| Crystal | Theory | Remark | Φ_Bn [eV] |
|---|---|---|---|
| LaSi₂ on SiGe(110) | ML-r²SCAN with HSE06 band edges | this method failed a lab check | 0.8 |
| MoPt₂Si₃ on ZnO(0001̄) | ML-r²SCAN with HSE06 band edges | this method failed a lab check | 0.2 |
| LaIr₅ on AlN(101̄0) | ML-r²SCAN with HSE06 band edges | this method failed a lab check | 3.1 |
| Ni₂In₃ on O-terminated diamond(111) | ML-r²SCAN with HSE06 band edges | this method failed a lab check | 4.2 |